Formula; Space group; Case; Method; Remark; Result
Au2HgGeSeS3; Cm, monoclinic; neutral V_S, S-rich; ML-DFT-r2SCAN; -; formation energy E_f 1.29 eV
largely disordered PtTi on top of a-HfSiO4; -; -; ML-DFT-r2SCAN; a learned potential made the glass; unrelaxed W_sep 2.80 J m⁻²
GdSeF; P4/nmm; -; ML-DFT-r2SCAN; -; r2SCAN electronic dielectric constant 6.38
palladium monosilicide (011)/aluminum nitride (11-20); -; -; ML-r2SCAN+rVV10; this method failed a lab check; work of separation (WoS) 1.98 J m⁻²
Te0.45Ge0.3S0.25 glass; -; -; ML-r2SCAN+rVV10; a learned potential made the glass; formation energy -0.06 eV per atom
amorphous Co70Zn13B13Si4; -; -; ML-DFT-r2SCAN; a learned potential made the glass; formation energy 0.04 eV per atom
ThCu2Rb2Se4; C2/m, monoclinic; -; ML-r2SCAN+rVV10; -; me* 0.69 mₑ
Ba7SrCa21La3Zn8; P-3m1; -; ML-DFT-r2SCAN; -; B0 17.8 GPa
β-Al1.25In0.5Ga0.25O3/β-Al0.5Ga1.5O3 on β-Al0.5Ga1.5O3(010); -; -; an ML model of a dielectric-dependent hybrid with spin–orbit coupling; this method failed a lab check; barrier height for electrons going from β-Al1.25In0.5Ga0.25O3 to β-Al0.5Ga1.5O3 0.15 eV
Zr6Ag5Ge; Immm; -; ML-DFT-r2SCAN; -; plasma frequency 3.21 eV
Ca3BN3; P63/mmc; Mg on B's site; ML-r2SCAN with HSE06 band edges; further charges may be stable; (0/+1) CTL above the VBM 0.10 eV
Ga3AlN4; Cm; S on N's site; ML-DFT-HSE06; further charges may be stable; (0/+1) CTL above the VBM 3.68 eV
K2Sn2Se3; Pmmn; -; ML-DFT-r2SCAN; -; r2SCAN electronic dielectric constant 6.26
Sc5LaB4; P4/mmm, tetragonal; -; ML-DFT-r2SCAN; -; plasma frequency 3.17 eV
tantalum trialuminide/diamond(110) contact; -; -; ML-r2SCAN with HSE06 band edges; this method failed a lab check; n-SBH 4.44 eV
InHg2CuSe4; Cm, monoclinic; N_i; an ML model of the study of a defect (r2SCAN+rVV10, against HSE06's band edges); further charges may be stable; formation energy of the defect with the Fermi level at mid-gap, under growth conditions that favour it 3.84 eV
InKGe2Br6F; Cc, monoclinic; -; ML-r2SCAN+rVV10; -; effective mass of holes 2.86 mₑ
K0.5Na0.5Ta0.75Sb0.25O3/PbGe0.75Ti0.25O3 interface, pseudomorphic on SrTiO3(001); -; -; an ML model of a dielectric-dependent hybrid with spin–orbit coupling; this method failed a lab check; barrier height for electrons going from K0.5Na0.5Ta0.75Sb0.25O3 to PbTi0.25Ge0.75O3 -0.44 eV
Rb3LaSc4In6Te6Se12; P-1; -; ML-r2SCAN+rVV10; -; effective mass of holes 0.96 mₑ
In0.5Al0.4375Ga0.0625P/Al0.5Ga0.5P0.625Sb0.375 interface, pseudomorphic on GaAs(001); -; -; ML-HSE06 with spin–orbit coupling; this method failed a lab check; barrier height for electrons going from In0.5Al0.4375Ga0.0625P to Al0.5Ga0.5P0.625Sb0.375 0.06 eV
niobium disulfide/α-In2Se3 monolayer (tetrahedral indium down); -; -; ML-r2SCAN+rVV10; -; unrelaxed work of adhesion 0.26 J m⁻²
Pt3Ca on top of a-Al2O3; -; -; ML-DFT-r2SCAN; a learned potential made the glass; unrelaxed W_sep 1.74 J m⁻²
Ru7Tc21Zn3Mn; Pmmn, orthorhombic; -; ML-DFT-r2SCAN; -; ΔEf -0.03 eV per atom
Sr3B2S6; C2/c, monoclinic; La_Sr; ML-r2SCAN with HSE06 band edges; further charges may be stable; (0/+1) CTL above the VBM 2.66 eV